Machine-learning estimates, not calculations

Crystal & Theory & Remark & Work of separation [J/m²] \\
\hline
cubic LuRh2 (100) on top of orthorhombic ZnGeN2 (010) & surrogate r²SCAN+rVV10 & this method failed a lab check: work of separation & 3.04 \\